Surrogate-model predictions for materials that may not exist (not first-principles results):

We ran ML-PBEsol+U on CoV2O4 (space group Fd-3m) and found that its static dielectric constant is 14.9.

We ran ML-r2SCAN+rVV10 on Nb<sub>24</sub>YLa<sub>7</sub>O<sub>72</sub> (space group P1) and found that its static dielectric constant is 40.2.

We ran ML-DFT (r2SCAN) on Ba<sub>2</sub>PO<sub>4</sub>Cl (space group P2<sub>1</sub>/c) and found that its static dielectric constant is 9.5.

We ran ML-hybrid DFT (HSE06) on IAs4O8F (space group P4mm) and found that its static dielectric constant is 7.8.